Estimates for ideal, clean interfaces

Compound & Functional & W_sep [J/m2] \\
\hline
PtCoO₂(0001) [R3̄m] on LuMg(110) [Pm3̄m] & ML-estimated r2SCAN+rVV10 & 6.14 \\
P-6m2 TaN(10-10) on R-3m PtTe(0001) & ML-estimated r2SCAN+rVV10 & 0.58 \\